Within ML-r2SCAN, Au2Ag5Sc4MgLa10 (No. 99) is found to have an estimated band-gap energy of 0.00 eV.